Machine-learning estimates.

NbSnAs (P4/nmm), (001) surface by ML-RPBE -> adsorption energy of atomic oxygen at the GGA-RPBE level 0.79 eV